{"compound": "ZnGa3Al", "space_group": "P-1", "method": "ML-DFT (r2SCAN)", "worst-axis ρ_0λ [×10⁻¹⁶ Ω m²]": 9.5}
{"compound": "FePd3", "space_group": "Pmmn", "method": "ML-DFT (r2SCAN)", "worst-axis ρ_0λ [×10⁻¹⁶ Ω m²]": 17.9}
{"compound": "Sr7HgBi14Rh35", "space_group": "R-3m", "method": "ML-DFT (r2SCAN)", "worst-axis ρ_0λ [×10⁻¹⁶ Ω m²]": 51}
{"compound": "Mg2Ti2Ga2Si5B5", "space_group": "P-3m1", "method": "ML-DFT (r2SCAN)", "worst-axis ρ_0λ [×10⁻¹⁶ Ω m²]": 102}
{"compound": "Mg3Ge4Al", "space_group": "Pmma", "method": "ML-DFT (r2SCAN)", "worst-axis ρ_0λ [×10⁻¹⁶ Ω m²]": 32.3}
{"compound": "Cr2MnGeN", "space_group": "I4/mcm", "method": "ML-DFT (r2SCAN)", "worst-axis ρ_0λ [×10⁻¹⁶ Ω m²]": 20.3}
{"compound": "Ba2IrAu", "space_group": "P4/mmm", "method": "ML-DFT (r2SCAN)", "worst-axis ρ_0λ [×10⁻¹⁶ Ω m²]": 53}
{"compound": "Y2RhIrGa2", "space_group": "Pmc2_1", "method": "ML-DFT (r2SCAN)", "worst-axis ρ_0λ [×10⁻¹⁶ Ω m²]": 29.5}
{"compound": "NbNiSi", "space_group": "P3m1", "method": "ML-DFT (r2SCAN)", "worst-axis ρ_0λ [×10⁻¹⁶ Ω m²]": 14.9}
{"compound": "Ta2Nb3Ru", "space_group": "Cmmm", "method": "ML-DFT (r2SCAN)", "worst-axis ρ_0λ [×10⁻¹⁶ Ω m²]": 12.1}
{"compound": "Ge2Al3", "space_group": "I4/mmm", "method": "ML-DFT (r2SCAN)", "worst-axis ρ_0λ [×10⁻¹⁶ Ω m²]": 12.4}
{"compound": "Rh3Al2Sn2", "space_group": "R3m", "method": "ML-DFT (r2SCAN)", "worst-axis ρ_0λ [×10⁻¹⁶ Ω m²]": 22.4}
{"compound": "Pd6Pt3Al", "space_group": "P2_1/m", "method": "ML-DFT (r2SCAN)", "worst-axis ρ_0λ [×10⁻¹⁶ Ω m²]": 13.9}
{"compound": "Y4Zr3Ta4C8", "space_group": "C2/m", "method": "ML-DFT (r2SCAN)", "worst-axis ρ_0λ [×10⁻¹⁶ Ω m²]": 43.2}
{"compound": "PtIn3", "space_group": "C2/m", "method": "ML-DFT (r2SCAN)", "worst-axis ρ_0λ [×10⁻¹⁶ Ω m²]": 22.1}
{"compound": "Fe16Ag3PdPt21Rh7", "space_group": "P4/nbm", "method": "ML-DFT (r2SCAN)", "worst-axis ρ_0λ [×10⁻¹⁶ Ω m²]": 30.0}
{"compound": "Nb7Ru6B8", "space_group": "Immm", "method": "ML-DFT (r2SCAN)", "worst-axis ρ_0λ [×10⁻¹⁶ Ω m²]": 37.8}
{"compound": "Sc2PtRh4B4", "space_group": "Fmmm", "method": "ML-DFT (r2SCAN)", "worst-axis ρ_0λ [×10⁻¹⁶ Ω m²]": 28.3}
{"compound": "YMgTiZn2Cu2Ni6", "space_group": "P4mm", "method": "ML-DFT (r2SCAN)", "worst-axis ρ_0λ [×10⁻¹⁶ Ω m²]": 19.4}
{"compound": "Y5MgSc3Al6Pd4", "space_group": "Cm", "method": "ML-DFT (r2SCAN)", "worst-axis ρ_0λ [×10⁻¹⁶ Ω m²]": 44.1}
{"compound": "MgTi2NiCu2Al3", "space_group": "Amm2", "method": "ML-DFT (r2SCAN)", "worst-axis ρ_0λ [×10⁻¹⁶ Ω m²]": 44.1}
{"compound": "SrLaSi3", "space_group": "R-3m", "method": "ML-DFT (r2SCAN)", "worst-axis ρ_0λ [×10⁻¹⁶ Ω m²]": 49.8}
{"compound": "Ba2SnP", "space_group": "Imm2", "method": "ML-DFT (r2SCAN)", "worst-axis ρ_0λ [×10⁻¹⁶ Ω m²]": 354}
{"compound": "Ti2PtP2", "space_group": "P6_3/mmc", "method": "ML-DFT (r2SCAN)", "worst-axis ρ_0λ [×10⁻¹⁶ Ω m²]": 31.1}